| Compound | Theory | Interface energy [J m-2] |
|---|---|---|
| interface between HfSn and InAs(110) | ML-r2SCAN | 0.2 |
| interface between PtAl₂ and CdS(101̄0) | ML-r2SCAN | 0.5 |